## (100)-oriented ZnGeTe₂ surface [F4̄3m, No. 216], from the bulk band edges
ML-DFT (r2SCAN) results
valence band maximum below the vacuum level: 4.7 eV

## (011)-oriented SrZnBeN₂ surface [Fmmm, No. 69], from the bulk band edges
ML-hybrid DFT (HSE06) results
valence band maximum below the vacuum level: 3.5 eV

## (101̄4)-oriented Na₃Y₃PaSe₈ surface [R3̄m, No. 166], from the bulk band edges
ML-r²SCAN+rVV10 results
valence band maximum below the vacuum level: 4.0 eV

## GaAl4N5 [I-4], (101) surface, from the bulk band edges
ML-DFT (r2SCAN) results
valence band maximum below the vacuum level: 6.4 eV

## (010)-oriented double perovskite NiMnIn₂O₆ surface, from the bulk band edges
ML-r²SCAN+U results
valence band maximum below the vacuum level: 6.5 eV

## (101)-oriented Eu₂SiB₂O₈ surface [P1̄, No. 2], from the bulk band edges
ML-DFT (r2SCAN) results
valence band maximum below the vacuum level: 6.3 eV

## (203̄)-oriented Zn₂Pd₃O₈ surface [C2/m, No. 12], from the bulk band edges
ML-DFT (r2SCAN) results
valence band maximum below the vacuum level: 7.0 eV

## (121)-oriented RhAlO₃ surface [Pnma, No. 62], from the bulk band edges
ML-DFT (r2SCAN) results
valence band maximum below the vacuum level: 6.3 eV

## (021)-oriented Zn₉Ga₄Te₁₁ surface [Cm, No. 8], from the bulk band edges
ML-r²SCAN+rVV10 results
valence band maximum below the vacuum level: 4.7 eV

## (331)-oriented Ba₂FeH₆ surface [Fm3̄m, No. 225], from the bulk band edges
ML-DFT (r2SCAN) results
valence band maximum below the vacuum level: 3.0 eV

## (110)-oriented K₃Sc₄Tl₃Bi₂Se₁₂ surface [C2/m, No. 12], from the bulk band edges
ML-hybrid DFT (HSE06) results
valence band maximum below the vacuum level: 4.7 eV

## (101̄1)-oriented Rb₆MnSe₄ surface [P6₃mc, No. 186], from the bulk band edges
ML-r²SCAN+rVV10 results
valence band maximum below the vacuum level: 2.6 eV

## (211)-oriented Na₂GdYO₄ surface [I4̄m2, No. 119], from the bulk band edges
ML-hybrid DFT (HSE06) results
valence band maximum below the vacuum level: 5.3 eV

## (101̄)-oriented CaNb₂O₆ surface [C2/m, No. 12], from the bulk band edges
ML-hybrid DFT (HSE06) results
valence band maximum below the vacuum level: 8.4 eV

## (001)-oriented BaAuSeF surface [Cmme, No. 67], from the bulk band edges
ML-hybrid DFT (HSE06) results
valence band maximum below the vacuum level: 5.4 eV

## Ni4H3RbN2O4 [C2/c], (001) surface, from the bulk band edges
ML-r²SCAN+rVV10 results
valence band maximum below the vacuum level: 2.7 eV

## (011̄8)-oriented CaScAsSe surface [R3m, No. 160], from the bulk band edges
ML-DFT (r2SCAN) results
valence band maximum below the vacuum level: 4.3 eV

## SnGeTeRuSe3 [C2], (26-1) surface, from the bulk band edges
ML-hybrid DFT (HSE06) results
valence band maximum below the vacuum level: 5.1 eV

## Ca7SnGe8F48 [R3], (11-20) surface, from the bulk band edges
ML-hybrid DFT (HSE06) results
valence band maximum below the vacuum level: 8.8 eV

## AgGaS2 [I-42d], (001) surface, from the bulk band edges
ML-hybrid DFT (HSE06) results
valence band maximum below the vacuum level: 6.8 eV

## (311̄)-oriented MgSi₂Se₅ surface [C2/m, No. 12], from the bulk band edges
ML-r²SCAN+rVV10 results
valence band maximum below the vacuum level: 5.9 eV

## (010)-oriented CuMg₂P₂N₅ surface [Cmc2₁, No. 36], from the bulk band edges
ML-hybrid DFT (HSE06) results
valence band maximum below the vacuum level: 5.2 eV

## TiSnO3 [P4mm], (101) surface, from the bulk band edges
ML-hybrid DFT (HSE06) results
valence band maximum below the vacuum level: 5.5 eV

## Sr3P2S8 [P-3m1], (10-11) surface, from the bulk band edges
ML-hybrid DFT (HSE06) results
valence band maximum below the vacuum level: 5.8 eV